Learned estimates of DFT results for known or invented materials

Calculations on Zr$_2$Pd/Si(001), with interfacial Mo with ML-r2SCAN with HSE06 band edges (remark: this method failed a lab check) yield an electron barrier of 0.3 eV.

Calculations on YSe/O-terminated diamond(001) with ML-r2SCAN with HSE06 band edges (remark: this method failed a lab check) yield an electron barrier of 4.0 eV.

With ML-r2SCAN with HSE06 band edges, we obtain for VPt/β-Ga$_2$O$_3$(001) (remark: this method failed a lab check) an electron barrier of 0.1 eV.

With ML-r2SCAN with HSE06 band edges, we obtain for TiB$_2$/InAs(001) (remark: this method failed a lab check) an electron barrier of -0.4 eV.